Values estimated by a neural network

ML-r²SCAN+rVV10 gives glassy Al$_{0.41}$Si$_{0.3}$B$_{0.29}$O$_{x}$N$_{y}$ (N/(N+O) = 0.6) (remark: a learned potential made the glass) an energy of formation of -1.80 eV atom⁻¹.